Surrogate-model predictions

Compound, Theory, Remark, Result
Rh(111) on HfC(001) (rock salt structure), surrogate r2SCAN+rVV10, "this method has passed no lab check, and failed one on pairs that react", separation work 3.8 J/m^2
Fm-3m NaBr(100) on F-43m CdSe(110), surrogate r2SCAN+rVV10, -, ideal work of separation (W_sep) 0.3 J/m^2
C2/m Hf2Te(001) on Fd-3m LuRh2(110), surrogate r2SCAN+rVV10, -, ideal work of separation (W_sep) 2.4 J/m^2
NiAl(110) bonded to VB(111) (CrB structure), surrogate r2SCAN+rVV10, "this method has passed no lab check, and failed one on pairs that react", separation work 3.9 J/m^2
Ni3Ge(111) on top of BiO2(100), surrogate r2SCAN+rVV10, this method failed a lab check: work of separation, ideal work of separation (W_sep) 1.1 J/m^2
LaSe(100) on top of TiB(001), surrogate r2SCAN+rVV10, -, ideal work of separation (W_sep) 2 J/m^2
HoHg(111) on top of MgTa2O6(101), surrogate r2SCAN+rVV10, this method failed a lab check: work of separation, ideal work of separation (W_sep) 1.9 J/m^2
Tl(0001) bonded to N-terminated TaN(0001) (tungsten carbide structure), surrogate r2SCAN+rVV10, "this method has passed no lab check, and failed one on pairs that react", separation work 1.6 J/m^2